a-Fe0.73P0.16Nb0.07Si0.04 / ML-r²SCAN (remark: a learned potential made the glass; the modulus is about 15% above a fully relaxed glass's) / Young modulus: 149 GPa
melt-quenched amorphous La0.5Ti0.4Ba0.1O1.65 / ML-r2SCAN+rVV10 (remark: a learned potential made the glass) / Young modulus: 81 GPa